Estimates, from a fitted model

ML-estimated total thermal conductivity [W m⁻¹ K⁻¹]
NiPTm = 14
GeO6ReTl2 = 1.7
Bi3TaO7 = 1.0
Gd2SiCrS8 = 1.4
SnBiAgTe4 = 0.53
SrLuPbS3F = 1.1
SrCl2O2 [Ccce] = 1.4
Ti2Al0.96Ga0.04C = 38